single-layer MoS2 in contact with Cr(110) by ML-r²SCAN+rVV10 -> work of separation without relaxation 2.08 J/m^2
monolayer GaTe on IrTe2 by ML-r²SCAN+rVV10 -> work of separation without relaxation 0.27 J/m^2
single-layer Bi2Se3 in contact with Co(0001) by ML-r²SCAN+rVV10 -> work of separation without relaxation 1.94 J/m^2
single-layer BiOCl in contact with Ti3C2Cl2 by ML-r²SCAN+rVV10 -> work of separation without relaxation 0.21 J/m^2
single-layer PbI2 in contact with TiN(100) by ML-r²SCAN+rVV10 -> work of separation without relaxation 0.40 J/m^2
single-layer PdSe2 in contact with Hf(0001) by ML-r²SCAN+rVV10 -> work of separation without relaxation 5.46 J/m^2
single-layer GaSe in contact with Ir(111) by ML-r²SCAN+rVV10 -> work of separation without relaxation 0.88 J/m^2
single-layer ZrS3 in contact with Bi(0001) by ML-r²SCAN+rVV10 -> work of separation without relaxation 0.31 J/m^2
single-layer PdSe2 in contact with Os(0001) by ML-r²SCAN+rVV10 -> work of separation without relaxation 3.63 J/m^2
monolayer Sb2Te3 on As(0001) by ML-r²SCAN+rVV10 -> work of separation without relaxation 0.29 J/m^2
monolayer HfS2 on Sc(10-10) by ML-r²SCAN+rVV10 -> work of separation without relaxation 2.93 J/m^2
single-layer Bi2Te3 in contact with ZrN(100) by ML-r²SCAN+rVV10 -> work of separation without relaxation 1.15 J/m^2
monolayer Sb2Te3 on MoSi2(110) by ML-r²SCAN+rVV10 -> work of separation without relaxation 1.23 J/m^2
single-layer SnSe in contact with W(110) by ML-r²SCAN+rVV10 -> work of separation without relaxation 3.78 J/m^2
single-layer h-BN in contact with Ag(111) by ML-r²SCAN+rVV10 -> work of separation without relaxation 0.41 J/m^2
single-layer ZrSe3 in contact with Ru(10-11) by ML-r²SCAN+rVV10 -> work of separation without relaxation 2.81 J/m^2
monolayer Bi2Se3 on Ca2N by ML-r²SCAN+rVV10 -> work of separation without relaxation 2.79 J/m^2
single-layer InSe in contact with Zn(10-10) by ML-r²SCAN+rVV10 -> work of separation without relaxation 0.33 J/m^2
single-layer HfSe2 in contact with Ta(110) by ML-r²SCAN+rVV10 -> work of separation without relaxation 1.86 J/m^2
single-layer Bi2Te3 in contact with Ag(110) by ML-r²SCAN+rVV10 -> work of separation without relaxation 0.84 J/m^2
single-layer SnS in contact with Pb(100) by ML-r²SCAN+rVV10 -> work of separation without relaxation 0.44 J/m^2
single-layer MoS2 in contact with Sb(01-12) by ML-r²SCAN+rVV10 -> work of separation without relaxation 0.36 J/m^2
single-layer PdS2 in contact with Tl(10-10) by ML-r²SCAN+rVV10 -> work of separation without relaxation 0.47 J/m^2
single-layer PbI2 in contact with TaN(110) by ML-r²SCAN+rVV10 -> work of separation without relaxation 2.37 J/m^2
single-layer MoTe2 in contact with VTe2 by ML-r²SCAN+rVV10 -> work of separation without relaxation 0.31 J/m^2
single-layer α-In2Se3 (octahedral In down) in contact with Co(10-10) by ML-r²SCAN+rVV10 -> work of separation without relaxation 3.11 J/m^2
single-layer ZrS3 in contact with Pb(100) by ML-r²SCAN+rVV10 -> work of separation without relaxation 0.36 J/m^2
single-layer ZrS3 in contact with Td-MoTe2 by ML-r²SCAN+rVV10 -> work of separation without relaxation 0.29 J/m^2
monolayer WSi2N4 on Ca2N by ML-r²SCAN+rVV10 -> work of separation without relaxation 0.77 J/m^2
single-layer ZrSe2 in contact with Pt3Sn(111) by ML-r²SCAN+rVV10 -> work of separation without relaxation 0.99 J/m^2
single-layer ZrS3 in contact with As(0001) by ML-r²SCAN+rVV10 -> work of separation without relaxation 0.30 J/m^2
single-layer TiS3 in contact with TiTe2 by ML-r²SCAN+rVV10 -> work of separation without relaxation 0.29 J/m^2